compound; symmetry; theory; volume-normalised absorption cross-section of a small spherical particle in water over 700–1350 nm [μm²/μm³]
Pd6Au2Al; P42/mnm, #136; ML-r2SCAN; 4.4
Hf4Ru2PdSi; R-3m; ML-r2SCAN; 5.8
Sc2CuAuC; P4/mmm, #123; ML-r2SCAN; 9
ScPt2Al2; P21/m, #11; ML-r2SCAN; 5.4
Ni8GaAs2; C2/m; ML-r2SCAN; 5.0
La4Sr8Cu; R-3m; ML-r2SCAN; 6.8
NiCoHf2; Cmmm, #65; ML-r2SCAN; 6.1
Mg3Ni2PtSn3; P-1; ML-r2SCAN; 5.6
Ca2IrPdP2; Pmc21; ML-r2SCAN; 6.4
Ta6Nb3Ga2Sn3; Cm; ML-r2SCAN; 4.5
SrIrMn2O6; I4mm, #107; ML-r²SCAN+U; 13
CaInPd; Imma; ML-r2SCAN; 4.7
RhSbTe; P21/c, #14; ML-r²SCAN+rVV10; 1.7
Ca3Mg30AgW4; F-43m, #216; ML-r2SCAN; 3.5
Nb2CuSi3Ni3GeC; P4/mmm, #123; ML-r2SCAN; 4.6
YNi5Si2; Amm2; ML-r2SCAN; 4.5